Machine-learning estimates, not calculations

{"formula": "hexagonal palladium monotelluride (10-10) deposited on rhombohedral cadmium cyanamide (01-12)", "xc": "ML-r2SCAN+rVV10", "remark": "this method failed a lab check: work of separation", "ideal work of separation (W_sep) [J/m²]": 0.34}
{"formula": "rhombohedral scandium chloride (0001) deposited on 4H silicon carbide (0001)A", "xc": "ML-r2SCAN+rVV10", "ideal work of separation (W_sep) [J/m²]": 0.34}
{"formula": "Fm-3m Ir(100) on P63/mmc NiAs(10-10)", "xc": "ML-r2SCAN+rVV10", "ideal work of separation (W_sep) [J/m²]": 3.42}
{"formula": "P-62m Pd2Ge(10-10) on P-43m Cu3NbS4(100)", "xc": "ML-r2SCAN+rVV10", "remark": "this method failed a lab check: work of separation", "ideal work of separation (W_sep) [J/m²]": 1.31}
{"formula": "tetragonal Ba₂ZnN₂(101) deposited on tetragonal zinc fluoride (110)", "xc": "ML-r2SCAN+rVV10", "ideal work of separation (W_sep) [J/m²]": 0.69}
{"formula": "hexagonal hafnium(10-11) deposited on cubic aluminum antimonide (100)", "xc": "ML-r2SCAN+rVV10", "remark": "this method failed a lab check: work of separation", "ideal work of separation (W_sep) [J/m²]": 2.51}
{"formula": "orthorhombic scandium monogermanide (111) deposited on rhombohedral titanium(III) oxide (01-12)", "xc": "ML-r2SCAN+rVV10", "ideal work of separation (W_sep) [J/m²]": 1.49}
{"formula": "cubic vanadium(110) deposited on orthorhombic silicon diselenide (110)", "xc": "ML-r2SCAN+rVV10", "remark": "this method failed a lab check: work of separation", "ideal work of separation (W_sep) [J/m²]": 1.53}
{"formula": "hexagonal Pt₂Ge(10-11) deposited on cubic PtIn₂(110)", "xc": "ML-r2SCAN+rVV10", "ideal work of separation (W_sep) [J/m²]": 2.45}
{"formula": "rhombohedral trinickel diselenide (10-11) deposited on cubic titanium nitride (100)", "xc": "ML-r2SCAN+rVV10", "ideal work of separation (W_sep) [J/m²]": 1.35}
{"formula": "C2/c BiVO4(110) on I41/a CaMoO4(101)", "xc": "ML-r2SCAN+rVV10", "ideal work of separation (W_sep) [J/m²]": 1.36}
{"formula": "hexagonal rhenium(0001) deposited on cubic calcium fluoride (110)", "xc": "ML-r2SCAN+rVV10", "remark": "this method failed a lab check: work of separation", "ideal work of separation (W_sep) [J/m²]": 0.54}